Neural-network predictions (not calculations):

We ran ML-DFT-r2SCAN on the cubic Sr₁₈ScFe₃Ir₇O₄₀ (100) surface (No. 200) and found that its directionally averaged tensile surface stress is 0.97 N/m. When the (14-50) surface of Y3TlO6 (R-3) is calculated with ML-DFT-r2SCAN, the directionally averaged tensile surface stress is 0.40 N/m. When the tetragonal LiCu₂Ge₂ (110) surface (No. 139) is calculated with ML-DFT-r2SCAN, the directionally averaged tensile surface stress is 0.53 N/m. When the cubic CaGeO₃ (100) surface (No. 221) is calculated with ML-DFT-r2SCAN, the directionally averaged tensile surface stress is 1.51 N/m. We ran ML-r2SCAN+U on the (101) surface of SrFeO2 (P-421m) and found that its directionally averaged tensile surface stress is -0.15 N/m. When the tetragonal Ni₂RhBr₄ (101) surface (No. 139) is calculated with ML-DFT-r2SCAN, the directionally averaged tensile surface stress is 0.06 N/m. When the tetragonal Zn₂NiPtS₄ (100) surface (No. 102) is calculated with ML-r2SCAN+rVV10, the directionally averaged tensile surface stress is 0.28 N/m. We ran ML-DFT-r2SCAN on the monoclinic Mg₈Ni₂Zn (010) surface (No. 12) and found that its directionally averaged tensile surface stress is 0.79 N/m. When the triclinic Fr₂Sn₂ (021̄) surface (No. 2) is calculated with ML-r2SCAN+rVV10, the directionally averaged tensile surface stress is 0.16 N/m. When the orthorhombic Bi₂O₃ (120) surface (No. 43) is calculated with ML-DFT-r2SCAN, the directionally averaged tensile surface stress is 0.11 N/m. We ran ML-r2SCAN+rVV10 on the orthorhombic Rb₅ErO₄ (001) surface (No. 59) and found that its directionally averaged tensile surface stress is 0.29 N/m. When the cubic YNbCoIr (100) surface (No. 216) is calculated with ML-DFT-r2SCAN, the directionally averaged tensile surface stress is 1.89 N/m. We ran ML-DFT-r2SCAN on the hexagonal Zr₅GeBi₃ (101̄1) surface (No. 193) and found that its directionally averaged tensile surface stress is 1.71 N/m. We ran ML-DFT-r2SCAN on the (10-11) surface of SnV2Se6 (P-31m) and found that its directionally averaged tensile surface stress is 0.47 N/m. When the orthorhombic CrPSe₃ (101) surface (No. 62) is calculated with ML-r2SCAN+rVV10, the directionally averaged tensile surface stress is 0.32 N/m. When the (11-20) surface of LaTa3O6 (P6322) is calculated with ML-DFT-r2SCAN, the directionally averaged tensile surface stress is 1.46 N/m. When the hexagonal Sc₆CoIn₂ (101̄0) surface (No. 189) is calculated with ML-DFT-r2SCAN, the directionally averaged tensile surface stress is 0.51 N/m. We ran ML-r2SCAN+rVV10 on the cubic Cu₃NbSe₄ (100) surface (No. 215) and found that its directionally averaged tensile surface stress is 0.00 N/m. We ran ML-DFT-r2SCAN on the tetragonal ZrAl₃ (101) surface (No. 139) and found that its directionally averaged tensile surface stress is 1.51 N/m. We ran ML-DFT-r2SCAN on the (11-21) surface of TiTe2 (P6222) and found that its directionally averaged tensile surface stress is 0.55 N/m. We ran ML-DFT-r2SCAN on the triclinic Sc₁₈Si₁₂Ni₉Bi₂Pd₁₀ (011̄) surface (No. 1) and found that its directionally averaged tensile surface stress is 1.35 N/m. When the tetragonal Y₂BiO₂ (103) surface (No. 139) is calculated with ML-DFT-r2SCAN, the directionally averaged tensile surface stress is 1.67 N/m. When the (100) surface of MoO(SO4)2 (P21/c) is calculated with ML-r2SCAN+rVV10, the directionally averaged tensile surface stress is 0.02 N/m. We ran ML-r2SCAN+U on the monoclinic VCo₂B₂WO₁₀ (001) surface (No. 4) and found that its directionally averaged tensile surface stress is 0.13 N/m. We ran ML-r2SCAN+U on the triclinic VZn₂CrSi₃PO₁₅ (001) surface (No. 2) and found that its directionally averaged tensile surface stress is -0.02 N/m. We ran ML-DFT-r2SCAN on the (105) surface of YCr2O3 (I4/mmm) and found that its directionally averaged tensile surface stress is 0.98 N/m. We ran ML-DFT-r2SCAN on the (010) surface of BiSnS (Pca21) and found that its directionally averaged tensile surface stress is 0.19 N/m. We ran ML-r2SCAN+rVV10 on the (001) surface of RuO2 (Pbca) and found that its directionally averaged tensile surface stress is 0.16 N/m. When the monoclinic Ta₃Zr₂Fe₂ (001) surface (No. 12) is calculated with ML-DFT-r2SCAN, the directionally averaged tensile surface stress is 1.75 N/m. We ran ML-DFT-r2SCAN on the (110) surface of AuHfRh2 (P4/mmm) and found that its directionally averaged tensile surface stress is 1.96 N/m. We ran ML-DFT-r2SCAN on the trigonal Cu₃AsS₄ (0001) surface (No. 164) and found that its directionally averaged tensile surface stress is 0.22 N/m. We ran ML-DFT-r2SCAN on the orthorhombic Ca₃CuSi₃ (100) surface (No. 36) and found that its directionally averaged tensile surface stress is 0.73 N/m.